# Predictions of a model fitted to DFT for possibly hypothetical materials (not calculations)

formula, space group, theory, result
Ba3SrZn6Bi2Au12, P4/mmm, ML-r²SCAN+rVV10, volume-normalized absorption cross section of a small nanosphere in water (700–1350 nm) 4.70 μm²/μm³
Ba3Te2P4Os6, "I4/mmm, #139", ML-r2SCAN, lowest plasmon frequency 14.9 eV
VTi2O6, "P4_2/mnm, #136", ML-r2SCAN, energy separation to the next conduction band of the same spin 0.00 eV
SrYAgTe3, "P2_1/m, #11", ML-r²SCAN+rVV10 shifted to the HSE06 gap, photon energy at which the direct absorption coefficient reaches 1 μm⁻¹ 1.91 eV
Y2Rh2Al15, "R-3m, #166", ML-r2SCAN, interband imaginary permittivity ε″ at 1 eV 58
BaAgCuF6, P312, ML-r2SCAN, energy separation to the next conduction band 0.11 eV
Li2TcF6, "P4_2/mnm, #136", ML-r2SCAN, in-plane (ab) hole effective mass 11.6 m_0
LiNpVO6, "P-1, #2", ML-r2SCAN, estimated lowest direct bandgap 1.72 eV
BaMgPt2Ga2, "P-3m1, #164", ML-r2SCAN, Q_LSP (−ε′/ε″) at 633 nm 0.42
Pt6ZnIn, "Fm-3m, #225", ML-r2SCAN, electronic density of states N(E_F) with SO coupling 0.84 per eV per atom
C8H12ZnCl2N6O6, P-1, ML-r²SCAN+rVV10, volume 10.3 A^3/atom
FeCo5NiSb9, "P3m1, #156", ML-r2SCAN, current spin polarisation P 25 %
PbGeO4, "I4_1md, #109", ML-r2SCAN, piezoelectric stress coefficient e_33 maximized over crystal orientation 0.21 C m⁻²
ZrTa2Nb3, P4/mmm, ML-r2SCAN, mean interband ε″ (800–2500 nm) 40.9
TaCo3Mo6Rh3, "P3, #143", ML-r2SCAN, logarithmic derivative of the magnetic moment with respect to volume 2.89
Ta2FePdIr2Zn2, "P-4m2, #115", ML-r2SCAN, average sound velocity 2.12 km s⁻¹